Output of a DFT surrogate for possibly hypothetical materials (not simulated directly).

We ran ML-r2SCAN+rVV10 on monoclinic C4H12F10N2O2 in P21/c and found that its hole density-of-states effective mass is 19 mₑ.
When C8H6N2S4 in C2221 is calculated with ML-r2SCAN+rVV10, the hole density-of-states effective mass is 6 mₑ.
We ran ML-r²SCAN on rhombohedral Rb3PdIn3O8 in R-3m and found that its hole density-of-states effective mass is 5 mₑ.
When monoclinic La3Al3PbF20 in P2 is calculated with ML-r²SCAN, the hole density-of-states effective mass is 12 mₑ.
We ran ML-r²SCAN on triclinic YGeTaS5 in P-1 and found that its hole density-of-states effective mass is 2.0 mₑ.
When KBH8C6N4F4 in P21/c is calculated with ML-r2SCAN+rVV10, the hole density-of-states effective mass is 8 mₑ.
When tetragonal Ra2NdCu2NbO8 in P4/mmm is calculated with ML-r²SCAN, the hole density-of-states effective mass is 3.0 mₑ.
When tetragonal Cs3Mg3GaAsH9 in P4/mmm is calculated with ML-r²SCAN, the hole density-of-states effective mass is 2.1 mₑ.
We ran ML-r2SCAN+U+rVV10 on monoclinic Cs2Cu2CdCl6 in C2/m and found that its hole density-of-states effective mass is 9 mₑ.
We ran ML-r2SCAN+rVV10 on triclinic Cr2SiGeW2O16 in P1 and found that its hole density-of-states effective mass is 8 mₑ.
We ran ML-r²SCAN on LiCaLaTeO6 in Pc and found that its hole density-of-states effective mass is 9 mₑ.
We ran ML-r2SCAN+rVV10 on monoclinic K3La2SnSe6 in C2/m and found that its hole density-of-states effective mass is 7 mₑ.
We ran ML-r2SCAN+rVV10 on monoclinic YH4HCO2 in Pc and found that its hole density-of-states effective mass is 4 mₑ.
We ran ML-r2SCAN+rVV10 on monoclinic Sn2SeO in P21/m and found that its hole density-of-states effective mass is 1.0 mₑ.
When KPdF5 in P212121 is calculated with ML-r²SCAN, the hole density-of-states effective mass is 12 mₑ.
We ran ML-r²SCAN on triclinic Na4MoO5 in P-1 and found that its hole density-of-states effective mass is 18 mₑ.
We ran ML-r2SCAN+rVV10 on N16H16O3 in P-1 and found that its hole density-of-states effective mass is 11 mₑ.
When Ni2AgPd2F14 in Ima2 is calculated with ML-r2SCAN+U, the hole density-of-states effective mass is 8 mₑ.
We ran ML-r²SCAN on Cs8Na3Li9Bi3SbO16 in P-1 and found that its hole density-of-states effective mass is 8 mₑ.
We ran ML-r²SCAN on orthorhombic SrMnPt2O6 in Cmmm and found that its hole density-of-states effective mass is 3.8 mₑ.
We ran ML-r2SCAN+rVV10 on tetragonal Zn2TeSe in I-42d and found that its hole density-of-states effective mass is 1.2 mₑ.
When orthorhombic FeSbCl8 in Pbcm is calculated with ML-r2SCAN+U+rVV10, the hole density-of-states effective mass is 8 mₑ.
We ran ML-r²SCAN on orthorhombic Sr3Sc2N4 in P212121 and found that its hole density-of-states effective mass is 8 mₑ.
We ran ML-r²SCAN on cubic Ce2Np2N7 in Fd-3m and found that its hole density-of-states effective mass is 9 mₑ.
We ran ML-r²SCAN on Cs4SrCuH2F12 in C2/m and found that its hole density-of-states effective mass is 14 mₑ.
When monoclinic Rh2SeSCl2 in Cm is calculated with ML-r2SCAN+rVV10, the hole density-of-states effective mass is 3.2 mₑ.
When triclinic K2USb2WO12 in P1 is calculated with ML-r²SCAN, the hole density-of-states effective mass is 7 mₑ.
When triclinic Cs6Sr3CaNi4O16 in P-1 is calculated with ML-r2SCAN+U, the hole density-of-states effective mass is 9 mₑ.
When monoclinic Na3MoO3(PO4) in C2/m is calculated with ML-r²SCAN, the hole density-of-states effective mass is 14 mₑ.
We ran ML-r2SCAN+rVV10 on triclinic C14H13BrO4 in P-1 and found that its hole density-of-states effective mass is 9 mₑ.
We ran ML-r2SCAN+rVV10 on tetragonal Hg4Zr3S10 in I4/mmm and found that its hole density-of-states effective mass is 2.4 mₑ.
We ran ML-r²SCAN on orthorhombic BaLi6La2Y2Te4O22 in Fdd2 and found that its hole density-of-states effective mass is 8 mₑ.